# Properties predicted by machine learning (not calculations)

ML-r2SCAN+rVV10 run on tetragonal ZrO2(001)/monoclinic PbTi3O7(001), lattice match 2 finished: interfacial dipole shift = 0.6 eV
ML-r2SCAN+rVV10 run on cubic AcH2(110)/cubic CdTe(110) finished: interfacial dipole shift = -2.4 eV
ML-r2SCAN+rVV10 run on cubic antiperovskite Ca3PN(100)/trigonal SnS2(0001) finished: interfacial dipole shift = -2.8 eV
ML-r2SCAN+rVV10 run on orthorhombic MgTi2O5(001)/scheelite-type HfGeO4(001) finished: interfacial dipole shift = -1.0 eV
ML-r2SCAN+rVV10 run on tetragonal WSi2(001)/rhombohedral RbTbS2(10-14) finished: interfacial dipole shift = 1.7 eV
ML-r2SCAN+rVV10 run on Pm-3m Ti3AlC(110) on Cmc21 Si2N2O(100) finished: interfacial dipole shift = -4.3 eV
ML-r2SCAN+rVV10 run on orthorhombic Sr2Ta2O7(010)/hexagonal PbI2(0001) [4H polytype] finished: interfacial dipole shift = 0.1 eV
ML-r2SCAN+rVV10 run on F-43m InAs(110) on F-43m YPtSb(110) finished: interfacial dipole shift = 0.6 eV
ML-r2SCAN+rVV10 run on cubic YN(100)/half-Heusler LiZnP(110) finished: interfacial dipole shift = -1.1 eV
ML-r2SCAN+rVV10 run on Pnnm RuP2(101) on R-3m TlBiS2(10-14) finished: interfacial dipole shift = 0.9 eV
ML-r2SCAN+rVV10 run on monoclinic CuAl(001)/rhombohedral CaPtF6(11-20) finished: interfacial dipole shift = -1.8 eV
ML-r2SCAN+rVV10 run on hexagonal CaAgAs(10-10)/hexagonal MoTe2(0001) finished: interfacial dipole shift = -0.6 eV
ML-r2SCAN+rVV10 run on trigonal MgO2H2(0001)/rhombohedral NdAlO3(10-14) finished: interfacial dipole shift = -1.9 eV
ML-r2SCAN+rVV10 run on orthorhombic SnS(100)/cubic C(110) finished: interfacial dipole shift = -1.6 eV
ML-r2SCAN+rVV10 run on F-43m InSb(110) on P-43m Cu3NbSe4(100) finished: interfacial dipole shift = 0.3 eV
ML-r2SCAN+rVV10 run on tetragonal Tb2O2Te(101)/chalcopyrite CuBS2(103) finished: interfacial dipole shift = -1.8 eV